ML-r²SCAN+rVV10 with HSE06 band edges predicts that Fm-3m Cu(100) on P4/nmm BiOBr(001) (remark: this method failed a lab check) has an electron barrier of -0.55 eV.